Machine-learning estimates, not calculations

ML-predicted r2SCAN+rVV10 gives a film of fluorite-type PtIn₂(111) on cubic AgCl(100) (remark: this method failed a lab check: work of separation) an interfacial work of separation of 0.93 J m-2.
ML-predicted r2SCAN+rVV10 gives a film of stannite-type Cu₂CdSnTe₄(101) on zircon-type ZrSiO₄(100) an interfacial work of separation of 0.43 J m-2.
ML-predicted r2SCAN+rVV10 gives a film of cubic AgSbF₆(110) on rhombohedral AlF₃(101̄4) an interfacial work of separation of 0.82 J m-2.
ML-predicted r2SCAN+rVV10 gives a film of cubic ScNiBi(110) on orthorhombic CaTiO₃(001) an interfacial work of separation of 1.07 J m-2.